Estimated by a model fitted to DFT

## Nb2B3(111)/MoP(10-10) junction
ML-r2SCAN+rVV10 results
ideal work of separation (W_sep): 3 J m⁻²

## AlGaAs2(112) [zincblende (110)]/SnO2(100) junction
ML-r2SCAN+rVV10 results
ideal work of separation (W_sep): 1 J m⁻²

## TiB2(10-11)/TeO2(101) junction
ML-r2SCAN+rVV10 results
remark: this method failed a lab check: work of separation
ideal work of separation (W_sep): 1.8 J m⁻²

## Cu2GeTe3(010)/Pt(110) junction
ML-r2SCAN+rVV10 results
ideal work of separation (W_sep): 2.5 J m⁻²

## RbTmS2(0001)/Al4C3(0001) junction
ML-r2SCAN+rVV10 results
ideal work of separation (W_sep): 0.2 J m⁻²

## LaZn(100)/Sr(10-10) junction
ML-r2SCAN+rVV10 results
ideal work of separation (W_sep): 1.4 J m⁻²

## Co2FeAl(100)/TiSi2(010) [Cmcm] junction
ML-r2SCAN+rVV10 results
ideal work of separation (W_sep): 4.6 J m⁻²

## FePt(001)/TiSi2(010) [Fddd] junction
ML-r2SCAN+rVV10 results
ideal work of separation (W_sep): 4.4 J m⁻²

## P4/mbm Ta3B2(110) on I4/mcm Hf2Si(101)
ML-r2SCAN+rVV10 results
ideal work of separation (W_sep): 4.7 J m⁻²

## Cu3Sn(001)/SrTiO3(100) junction
ML-r2SCAN+rVV10 results
remark: this method failed a lab check: work of separation
ideal work of separation (W_sep): 0.7 J m⁻²

## HfB12(100)/Ir(100) junction
ML-r2SCAN+rVV10 results
ideal work of separation (W_sep): 6.3 J m⁻²

## Ge(100)/KZnF3(100) junction
ML-r2SCAN+rVV10 results
ideal work of separation (W_sep): 0.9 J m⁻²